Surrogate-model predictions

Compound  Theory  Remark  Result
RhTe(101̄0)/InP(110) interface  estimated r²SCAN+rVV10  this method failed a lab check: work of separation  ideal work of separation (W_sep) 1.3 J/m^2
Lu(0001)/CsHgF₃(110) interface  estimated r²SCAN+rVV10  this method failed a lab check: work of separation  ideal work of separation (W_sep) 4.8 J/m^2
ZrTe₃(001)/ZrB₁₂(100) interface  estimated r²SCAN+rVV10  -  ideal work of separation (W_sep) 0.8 J/m^2
HfB₂(101̄1)/LaYO₃(001) interface  estimated r²SCAN+rVV10  this method failed a lab check: work of separation  ideal work of separation (W_sep) 2 J/m^2
V₃Sn(100)/InGaO₃(101̄2) interface  estimated r²SCAN+rVV10  this method failed a lab check: work of separation  ideal work of separation (W_sep) 2.9 J/m^2
TbHg(100)/ScGe(111) interface  estimated r²SCAN+rVV10  -  ideal work of separation (W_sep) 2.2 J/m^2
C2/m TaAs2(20-1) on Pm-3m YbPd(110)  estimated r²SCAN+rVV10  -  ideal work of separation (W_sep) 2.2 J/m^2
R3m BaTiO3(11-20) on Pna21 BiInO3(100)  estimated r²SCAN+rVV10  -  ideal work of separation (W_sep) 2.3 J/m^2
AuZn(110)/PtS(101) interface  estimated r²SCAN+rVV10  this method failed a lab check: work of separation  ideal work of separation (W_sep) 1.7 J/m^2
Rh(110)/Nb₃Sn(100) interface  estimated r²SCAN+rVV10  -  ideal work of separation (W_sep) 5.6 J/m^2
Pnma TiB(001) on P-6m2 WN(10-10)  estimated r²SCAN+rVV10  -  ideal work of separation (W_sep) 3 J/m^2
FeB(001)/Li₂Se(110) interface  estimated r²SCAN+rVV10  this method failed a lab check: work of separation  ideal work of separation (W_sep) 0.9 J/m^2
P63/mcm Hf5Ge3(10-11) on Pa-3 CuS2(110)  estimated r²SCAN+rVV10  -  ideal work of separation (W_sep) 4 J/m^2
MgB₂(0001)/Li(110) interface  estimated r²SCAN+rVV10  -  ideal work of separation (W_sep) 3.8 J/m^2
Ca(001) on a Mo-terminated SrMoO₃(001) (cubic perovskite type) substrate  estimated r²SCAN+rVV10  this method has passed no lab check, and failed one on pairs that react  separation work 1.8 J/m^2
Bi₂Ru₂O₇(111)/Rh(111) interface  estimated r²SCAN+rVV10  -  ideal work of separation (W_sep) 2.4 J/m^2